Estimates, from a fitted model

Meanwhile, the ML-estimated hardness of Ga2.02HfZn0.98 is 4.60 GPa.
-- ML-estimated hardness of Cmcm Mn3In is 1.5 GPa
Thanks — so Pt2GaC has an ML-estimated hardness of 1.32 GPa, right?
Actually the ML-estimated Vickers hardness of Mn2GaN is 0.373 GPa.
Hint: Zr5SiB2 has an ML-estimated nanoindentation hardness of 14.7 GPa.